Neural-network predictions

| Formula | Space group | Theory | Result |
|---|---|---|---|
| Na2CdSiSe4 | I-42m | ML-r2SCAN+rVV10, quasi-harmonic to first order | mean linear thermal expansion at 300 K by r2SCAN 22.1 10⁻⁶/K |
| Hf6Sc10Co3Cu9Sn3As15 | P-4m2 | ML-HSE06 hybrid DFT | predicted band gap 0.00 eV |